Estimates, from a fitted model

For each compound: ML-estimated Debye temperature θ_D [K]; ML-estimated atomic volume Ω [Å³]; ML-estimated melting point [kelvin]
TlTbSe2 = 180 28.7 1600
TaAlPd2 = 210 15.15 1800
La3Ni0.567Mg1.323Sn7 = 230 26.4 1300
Ir2P3 = 440 14.93 1900
tetragonal RePt2In7 (I4/mmm, #139) = 220 21.0 1200
NaLaTe2 = 180 34.3 1400
NaGa = 260 21.8 740
ErTlAg4 = 200 19.64 1100
Tm2GaB2Rh5 = 370 13.93 1900
Na4Co6S13 = 300 17.92 1000
EuCo2Mn2 = 260 16.27 1300
Ba3ZnGeO6 = 320 16.07 1700
Zr8Ga11 = 360 18.21 1700
LaPt10V2 = 280 15.96 1900
Hf2.35Ni2Sn0.65 = 290 17.05 1800
DyTeAg = 200 25.2 1600
BaPd2Ge2 = 230 21.6 1400
Fe0.52Ni0.48 = 430 11.44 1700
EuNi4P12 = 480 15.05 1300
TiGeRu = 400 14.87 1800
Co0.7Ni0.3 = 460 11.00 1700
Sr9Rh8O24 = 380 12.60 1700
GeSb4Se7 = 200 26.2 860
TaCGa = 410 12.94 2000